Learned estimates of DFT results for possibly hypothetical materials:

Within ML-r2SCAN, Ru3CrNb4 [P4/mmm, tetragonal] is found to have a ΔE_f of -0.2 eV atom⁻¹.
ZnRh4La5 [P4/mmm, tetragonal] was studied in ML-r2SCAN, where its K_0 equals 76 GPa.
Within ML-r2SCAN and r2SCAN+rVV10, BaSiP2 [I4/mcm] is found to have an optical dielectric constant of 8.
Within ML-r2SCAN+rVV10 with HSE06 band edges, As incorporated on the S sublattice in InS [P63/mmc, hexagonal] (at the defect's most favorable μ limit) (remark: further charges may be stable) is found to have a defect formation energy at mid-gap of 1.1 eV.
Pmc21 AlInN2(110) [wurtzite (10-10)] on F-43m ScPdSb(110) was studied in ML-r2SCAN+rVV10 with HSE06 band edges, where its band offset VBM(AlInN2) − VBM(ScPdSb) equals -2.2 eV.
the cubic Li2S(111)/cubic BaSnO3(110) interface was studied in ML-r2SCAN+rVV10 with HSE06 band edges, where its band offset VBM(Li2S) − VBM(BaSnO3) equals 2.0 eV.
Within ML-r2SCAN, quasi-harmonic to first order, ZnRh [Pm-3m, cubic] is found to have a mean linear thermal expansion coefficient at 300 K from r2SCAN of 11 10⁻⁶/K.
V_O migration in Eu5SiO4Cl6 [C2/c, monoclinic] (ion charge: -2, path: the easiest) was studied in ML-r2SCAN on a learned potential's paths, where its migration energy barrier equals 1.1 eV.
Within ML-r2SCAN, TiO2–Y2O3–SiO2–La2O3 glass (48.8 mol% TiO2, 16.2 mol% Y2O3, 26.2 mol% SiO2, 8.8 mol% La2O3) (remark: a learned potential made the glass) is found to have a predicted E_gap (incl. tail states) of 3.4 eV.
Br incorporated on the Se sublattice in PbSe [Fm-3m, cubic] (at the defect's most favorable μ limit) was studied in ML-r2SCAN+rVV10 with HSE06 band edges (remark: further charges may be stable), where its defect formation energy at mid-gap equals -0.1 eV.
Se71As24In5 glass was studied in ML-r2SCAN+rVV10 (remark: a learned potential made the glass), where its material density equals 4.5 g/cm³.
Within ML-r2SCAN, Pd6Cd4Nb3Zr3 [P312, trigonal] is found to have a plasma frequency of 2.9 eV.
Within ML-HSE06, Sn2PaRbCsI6Br4 [P1, triclinic] is found to have a predicted bandgap energy of 2.7 eV.
Within ML-r2SCAN, Ag3HoI6 [C2/m, monoclinic] is found to have a K_0 of 13 GPa.
Within ML-r2SCAN, the (001) surface of InGeCl5 [P21/c] is found to have a surface energy per unit area of 0.0 J/m^2.
Within an ML model of a dielectric-dependent hybrid with spin–orbit coupling, the interface of SrSnO3 with KTaO3 on a (001) La0.5Y0.5Al0.25Lu0.75O3 substrate (remark: this method failed a lab check) is found to have a band offset CBM(KTaO3) − CBM(SrSnO3) of -0.1 eV.